ML estimates for materials that may not exist.

ScLuSi2O7 in P2/c
functional: ML-r2SCAN
cohesive energy: 6.87 eV per atom

GaRhSc2 in P4/mmm
functional: ML-r2SCAN
cohesive energy: 4.93 eV per atom

PtRhSrGe2 in P4/nmm
functional: ML-r2SCAN
cohesive energy: 4.98 eV per atom

Ba2Ga3Ge3IrRh in P1
functional: ML-r2SCAN
cohesive energy: 4.22 eV per atom